# Surrogate-model predictions for possibly hypothetical materials

[ML-DFT (r2SCAN)] ScNiAuIn in F-43m: dielectric loss factor ε″ at 633 nm wavelength = 11.2
[ML-DFT (r2SCAN)] tetragonal In2 Sn2 Zn1 in P4/mbm, No. 127: dielectric loss factor ε″ at 633 nm wavelength = 21.8
[ML-DFT (r2SCAN)] tetragonal Co6 Fe6 Mn2 Rh1 Ti1 in P4mm, No. 99: dielectric loss factor ε″ at 633 nm wavelength = 25.2
[ML-DFT (r2SCAN)] orthorhombic Ag1 In4 Mg2 Ni1 in Amm2, No. 38: dielectric loss factor ε″ at 633 nm wavelength = 28.3